These calculated values have been blurred a little, so none is exact

We ran approximate HSE06 on calcium in place of one hafnium atom next to zirconium replacing a hafnium atom in monoclinic HfO2 (remark: the host may rearrange around Ca_Hf–Zr_Hf(0); the host may rearrange around Ca_Hf(0)) and found that its pair binding energy at total charge 0 is 0.3 eV. When the H_i defect paired with Ga on the Ge sublattice at nearest-neighbour distance in germanium is calculated with approximate HSE06, the neutral binding energy is 1.29 eV. We ran approximate r2SCAN on the -1 state of Cl on interstitial sites in garnet Y3Al5O12 (remark: In r2SCAN a form with the displaced host atom further from the guest, or the host further rearranged, lies up to 0.7 eV below the lowest compact form) and found that its kinetic barrier to long-range diffusion (along [1 -1 1]) is 1.24 eV. We ran approximate HSE06 on the Ta_Mo-V_Mo complex in bulk 2H-MoS2 (remark: Ta_Mo–v_Mo(-3) may not be converged) and found that its -2/-3 level relative to the VBM is 1.27 eV. We ran approximate HSE06 on Si on the C site paired with a vanadium substitutional on Si in 4H-carborundum and found that its trap level E_t − E_v (+2/+1) is 0.77 eV. We ran approximate HSE06 on the B_Al-V_Al pair in wurtzite AlN (P63mc) (remark: B_Al–v_Al can rearrange into a lower defect; v_Al can rearrange into a lower defect) and found that its binding energy of the pair in charge state 0 is 0.08 eV. We ran approximate HSE06 on F in interstitial configuration carrying total charge -1 in zinc-blende ZnS and found that its migration barrier (in all three dimensions) is 0.71 eV. When B on Ga's site next to interstitial N in wurtzite GaN (P63mc) is calculated with approximate HSE06, the ε(+3/+2) above the valence band maximum is 0.22 eV.